ML-r2SCAN+rVV10 gives tetragonal Cd7S2Te6Zn in I-42m, #121 a cohesive energy E_c of 2.57 eV atom⁻¹.
ML-r2SCAN meta-GGA predicts that the hexagonal Na3P(10-10) surface in P63/mmc, #194 has an azimuthally averaged tensile surface stress of 0.50 N/m.
ML-r2SCAN meta-GGA predicts that orthorhombic Bi25O39P in Aem2, #39 has a spin-orbit-corrected cohesive energy E_coh of 3.65 eV atom⁻¹.
ML-r2SCAN meta-GGA gives tetragonal N2Sc4TeTh in P4, #75 an interband part of Im ε(ω) at a photon energy of 0.75 eV of 33.7.
ML-r2SCAN meta-GGA gives monoclinic O48Sn8Ti15Zr in C2, #5 a band gap pressure coefficient of 15 meV/GPa.
ML-r2SCAN+rVV10 with HSE06 band edges predicts that F-43m GaAs(110) on P63mc AlN(11-20) has a ΔE_c (film relative to the substrate) of -1.92 eV.
ML-r2SCAN meta-GGA gives tetragonal Ca10Cu3Y4Zn3 in P4/nmm, #129 a second-order elastic constant C11 of 55 GPa.
ML-r2SCAN meta-GGA predicts that orthorhombic Ga3Ir5MoPd2Te3 in Cmmm, #65 has an abs. cross section per particle volume (small sphere in water, 400–700 nm) of 12.1 μm²/μm³.
ML-r2SCAN meta-GGA gives monoclinic PtSr3Zn in P21/m, #11 a mean ε2 over 800–2500 nm (interband only, no Drude term) of 26.4.
ML-r2SCAN meta-GGA predicts that Sc4AsY2Se in P2/m has a lowest-energy plasmon of 14.8 eV.
ML-HSE06 hybrid DFT predicts that orthorhombic FIK4O in Cmcm, #63 has an estimated minimum direct band gap of 2.44 eV.
ML-r2SCAN meta-GGA predicts that tetragonal Cu4In6Y in I-42m, #121 has a second-order elastic constant C44 of 34.5 GPa.